Values estimated by a neural network for known or invented materials (not calculations).

## ScInMoO6 (Pbcn)
ML-HSE06 results
estimated E_gap: 3.52 eV

## ordered InAs0.5P0.5 (P-4m2), substitutional zinc impurity at the indium site (Zn_In)
ML-DD-RSH-CAM results
remark: further charges may be stable
(0/-1) CTL above the VBM: 0.00 eV

## ScAlP2 (R3m), aluminum antisite on the scandium site (Al_Sc), defect formation energy minimized over growth conditions
ML-r²SCAN with HSE06 band edges results
remark: further charges may be stable
defect formation energy with EF halfway between the VBM and CBM: 0.24 eV

## BaNbSn3 (I4mm)
ML-r2SCAN results
remark: without LO-TO splitting
maximum zone-center phonon frequency (no LO-TO splitting): 203 1/cm

## TaMnAl6 (P4/mmm), (211) surface
ML-r2SCAN results
work function: 4.27 eV

## TlCuFe2Se2S2 (Ccc2), neutral missing sulfur atom (v_S), S-rich limit
ML-r2SCAN results
E_form: 2.62 eV

## amorphous Hf57Ge32Ta11 oxide
ML-r²SCAN+rVV10 results
remark: a learned potential made the glass
modulus of elasticity in tension: 110 GPa

## BeSnF6(0001) surface (R-3), from the bulk band edges
ML-HSE06 results
ionization energy: 12.06 eV

## LaCu2/6H-SiC(0001) contact
ML-r2SCAN results
specific interfacial energy: 1.25 J/m²

## YbFe4Al8 (I4/mmm)
ML-r2SCAN results
intraband plasma frequency: 3.60 eV

## SrPd3Sn4O12 (Im-3)
ML-HSE06 results
formation enthalpy: -1.42 eV atom⁻¹

## Co3As5 (R3)
ML-r2SCAN results
modulus of rigidity (G): 99 GPa

## amorphous Ge30As40Te30
ML-r²SCAN+rVV10 results
remark: a learned potential made the glass
modulus of elasticity in tension: 29.6 GPa

## La2Cu3ZnSn4 (P-4m2)
ML-r2SCAN results
intraband plasma frequency: 3.80 eV

## Rh3Bi2 (C2/m)
ML-PBEsol results
electron-phonon resistivity at 300 K: 68 micro-ohm cm

## Co2Rh5Pt3 (C2/m)
ML-r2SCAN results
intraband plasma frequency: 4.47 eV

## Cr(110) on HfSiO4(101) (zircon structure)
ML-r²SCAN+rVV10 with HSE06 band edges results
n-type Schottky barrier: 2.99 eV

## MgCu3Zn3 (I-43m)
ML-r2SCAN results
modulus of rigidity (G): 50 GPa

## Pd2AlSe3 (P63/m)
ML-r²SCAN+rVV10 results
bulk modulus B: 50.1 GPa

## Li3ReO5 (P3121)
ML-r2SCAN results
hole effective mass mh*: 13.4 m_e

## TeSi2(110) surface (Fd-3m)
ML-r2SCAN results
surface formation energy: 0.53 J/m²

## monolayer WSe2 on Rh(100)
ML-r²SCAN+rVV10 results
Wad (unrelaxed): 1.35 J/m²

## amorphous (TiO2)0.575(Ta2O5)0.149(ZnO)0.276
ML-r²SCAN+rVV10 results
remark: a learned potential made the glass
modulus of elasticity in tension: 106 GPa

## AgCu2PS4 (I-42m), substitutional chromium impurity at the copper site (Cr_Cu)
ML-HSE06 results
remark: further charges may be stable
(+1/0) CTL above the VBM: 1.00 eV